* InAsP (P content 12.5%)/In0.8125Al0.1875As0.9375P0.0625 (substrate: In0.75Al0.25As0.1875P0.8125(001)): ML-HSE06 + SOC estimated bandgap of InAs0.875P0.125 0.448 eV
* HfZrIn2Ge3 (I-43m, no. 217): ML-r²SCAN hydrostatic bulk modulus 92 GPa
* Cu2MnSnTe4 (I-4, no. 82): ML-r²SCAN estimated band gap with SOC 0.09 eV
* Sr6CaZr2Bi6O20 (P1, no. 1): ML-r2SCAN + SOC α (VB spin splitting) 0.2565 eV Å
* K2FeF4 (I4/mmm, no. 139): ML-r2SCAN+U and HSE06 ε_ion 6.3
* Au2NiAl6 (Immm, no. 71): ML-r²SCAN visible light transmittance of a 10 nm film 64.7 %
* Mn2Nb2Co4GePt4 (Pm, no. 6): ML-r²SCAN (remark: probably metallic, and in good metals electrons carry most of the heat) minimum phonon thermal conductivity 0.95 W/(m K)
* ZnVSbO6 (P-31c, no. 163): ML-r2SCAN shifted to the HSE06 gap ordinary refractive index at 589 nm 2.66
* ScAg2Zn6 (Immm, no. 71): ML-r²SCAN real part of the relative permittivity at 633 nm -11.1
* La6Zr7TaNbW7 (Cmcm, no. 63): ML-r²SCAN ρ0 × λ 18.3 ×10⁻¹⁶ Ω m²
* Y14AlZnCoNi6 (Imm2): ML-r²SCAN stiffness coefficient c66 27.9 GPa
* ZnCrWO6 (P42nm): ML-r2SCAN+U electron density-of-states effective mass 5.2 mₑ
* C2H6CsN4O4P (Fdd2): ML-r2SCAN+rVV10 and r2SCAN stiffness coefficient c11 53 GPa
* La4Sn2Ge (C2/m, no. 12): ML-r²SCAN product of resistivity and electron mean free path along the least favourable axis 66 ×10⁻¹⁶ Ω m²
* Zr6Al4PdF40 (I-4, no. 82): ML-r²SCAN electron polaron coupling constant α 14.1
* Sr2PtSbN (P4/mmm, no. 123): ML-r2SCAN+rVV10 product of resistivity and electron mean free path along the least favourable axis 217 ×10⁻¹⁶ Ω m²
* YTaGe (I4/mmm, no. 139): ML-r²SCAN density ρ 9.01 g/cm3
* Ta6Mo3Ru7O32 (P4/mbm, no. 127): ML-r²SCAN solar absorptance at zero transmittance 73.1 %
* LaYAl2O6 (R32, no. 155): ML-r2SCAN shifted to the HSE06 gap direct optical absorption coefficient α at λ = 589 nm 0.0 per μm
* strontium sulfite (SrSO3) (P31, no. 144): ML-r²SCAN magnetic moment 0.000 μ_B/atom
* K2Al4SnTe8 (C2, no. 5): ML-r²SCAN atomization energy per atom 3.23 eV per atom
* Ra3Ca5Te8 (R-3m, no. 166): ML-r2SCAN+rVV10 ωLO,max at Γ 200 cm⁻¹
* CrPd4Pt (Pmmm): ML-r²SCAN absorption cross section per particle volume (C_abs/V) for a small sphere immersed in water, 400 to 700 nm 14.3 μm²/μm³
* AlRhO3 (Cmc21, no. 36): ML-r2SCAN+rVV10 estimated change in band gap per unit volumetric strain -1.57 eV
* Ni2Nb2O7 (C2/m, no. 12): ML-r2SCAN+U largest on-site spin moment (sphere-integrated) 1.72 Bohr magnetons
* La2PdGaSi4 (Amm2, no. 38): ML-r²SCAN average elastic wave velocity vm 3.30 km/s
* orthorhombic BeSiN2(010)/cubic C(111) interface: ML-r2SCAN+rVV10 with HSE06 band edges Ec(BeSiN2) - Ec(C) -0.40 eV
* MoMn3AlAs4 (Pmn21): ML-r2SCAN+rVV10 imaginary part of the dielectric constant due to interband transitions at 3 eV 14.1
* YTi2O5 (Cc): ML-r2SCAN+U and HSE06 largest longitudinal piezoelectric charge coefficient 5.8 pC/N
* Sr2Mg7O9 (P-1, no. 2), (001) surface, from the bulk band edges: ML-r²SCAN electron affinity (EA) 0.45 eV
* TiGeO3 (Pnma), (120) surface: ML-r²SCAN energy of filled surface states above the top of the valence band 0.168 eV
* Sm2Pd5Cu5 (P-6m2, no. 187): ML-r²SCAN imaginary part of the dielectric constant due to interband transitions at 0.75 eV 52